Output of a DFT surrogate for real and hypothetical materials:

When SmTaO4 (#109) is calculated with ML-r²SCAN+U shifted to the HSE06 gap, the ordinary-ray index of refraction at a wavelength of 589 nm is 2.1.
When SrEuSi2N4 (I-4) is calculated with ML-r²SCAN shifted to the HSE06 gap, the ordinary-ray index of refraction at a wavelength of 589 nm is 2.3.
We ran ML-r²SCAN shifted to the HSE06 gap on ordered LiIn0.5Al0.5F3 (#146) and found that its ordinary-ray index of refraction at a wavelength of 589 nm is 1.6.
We ran ML-r²SCAN shifted to the HSE06 gap on MgZrB2O6 (#148) and found that its ordinary-ray index of refraction at a wavelength of 589 nm is 1.9.
When MnAm2SiTe4 (#121) is calculated with ML-r²SCAN+rVV10 shifted to the HSE06 gap, the ordinary-ray index of refraction at a wavelength of 589 nm is 3.3.
When SnGe(BO3)2 (R-3) is calculated with ML-r²SCAN shifted to the HSE06 gap, the ordinary-ray index of refraction at a wavelength of 589 nm is 2.0.
We ran ML-r²SCAN shifted to the HSE06 gap on Zn(PO3)2 (R-3) and found that its ordinary-ray index of refraction at a wavelength of 589 nm is 1.6.
When VNbTaO6 (#163) is calculated with ML-r²SCAN+U shifted to the HSE06 gap, the ordinary-ray index of refraction at a wavelength of 589 nm is 2.7.
When Al3Ga3B2C6 (P63cm) is calculated with ML-r²SCAN shifted to the HSE06 gap, the ordinary-ray index of refraction at a wavelength of 589 nm is 2.6.
When TiGaY3S7 (#173) is calculated with ML-r²SCAN shifted to the HSE06 gap, the ordinary-ray index of refraction at a wavelength of 589 nm is 2.4.
We ran ML-r²SCAN shifted to the HSE06 gap on NaPuO2 (R-3m) and found that its ordinary-ray index of refraction at a wavelength of 589 nm is 2.6.
When NdCr(BO3)2 (R-3) is calculated with ML-r²SCAN shifted to the HSE06 gap, the ordinary-ray index of refraction at a wavelength of 589 nm is 1.9.
When Ag3Na2CsAs2 (#166) is calculated with ML-r²SCAN+rVV10 shifted to the HSE06 gap, the ordinary-ray index of refraction at a wavelength of 589 nm is 3.9.
When Ni15CoIn2ZnO21 (#123) is calculated with ML-r²SCAN+U shifted to the HSE06 gap, the ordinary-ray index of refraction at a wavelength of 589 nm is 2.4.
When EuCaI2F2 (#99) is calculated with ML-r²SCAN+rVV10 shifted to the HSE06 gap, the ordinary-ray index of refraction at a wavelength of 589 nm is 1.9.
We ran ML-r²SCAN+rVV10 shifted to the HSE06 gap on PaLiP2 (#166) and found that its ordinary-ray index of refraction at a wavelength of 589 nm is 5.3.